Estimates, from a fitted model

Columns: ML-estimated thermal conductivity [W/mK]; ML-estimated melting point [K]
DyKO2 is 5.1 2223
NiPSn is 21.0 1045
STe is 1.91 589
Co8.2Fe0.8S8 (space group Fm-3m) is 7.5 1448
BaGeIn2S6 is 0.82 1267
Fe2O6Se is 7.5 1187
FeHfSb (space group F-43m) is 11.6 1802
LuNaS8W2 is 1.64 1199
Al4Bi1.24B0.76O9 (space group Pbam) is 2.66 1561
AsC is 70 1218
KBSO5 is 2.51 919
RbAg2I3 is 0.164 631
As2BeSi (space group I-42d) is 59 1695
FeIO is 4.35 1122
BiMgMoO is 7.2 1411
Gd6O16Pd6SZr is 2.97 1809
GdNaZnTe3 is 0.87 1246
Mn2SbV is 9.3 1458
HoTe2Tl is 0.96 1502
Mn0.96Zn0.04O is 6.0 1926
As8MoSi3Zn3 is 3.62 1242
BeGeP2 is 56 1633
RbFeI3 (space group Pm-3m) is 0.69 777
CuRuZn is 28.4 1325